compound  symmetry  method  ρ0 × λ [×10⁻¹⁶ Ω m²]
Ni3Co15Ge4  Im-3m  ML-r2SCAN meta-GGA  12.7
RbGd2H2S2  R-3m  ML-r2SCAN meta-GGA  56.3
YAl3H6F2  P4/mmm  ML-r2SCAN meta-GGA  45.8
LaRe2Sb2  P4/nmm  ML-r2SCAN meta-GGA  23.0
YCaMg3  C2/m  ML-r2SCAN meta-GGA  21.6
Sc5Sn2Si2  Cmce  ML-r2SCAN meta-GGA  33.5
Mn2Co2SN2  P4/mmm  ML-r2SCAN meta-GGA  27.8
TaHgAg  Pnma  ML-r2SCAN meta-GGA  16.4
Ag6ZnGe  Amm2  ML-r2SCAN meta-GGA  12.5
CeCu2Y  C2/c  ML-r2SCAN meta-GGA  22.3
Ta2ZrSi2  P4/mbm  ML-r2SCAN meta-GGA  31.7
Sr2Ti2O5  Pbam  ML-r2SCAN+U  153
NdCoSi  P2_13  ML-r2SCAN+rVV10  38.6
TaRhTe2  P21/c  ML-r2SCAN+rVV10  146
Mg3Zr2Rh15C5  Imm2  ML-r2SCAN meta-GGA  18.6
Sc2TaRhAu3  I4/mmm  ML-r2SCAN meta-GGA  17.1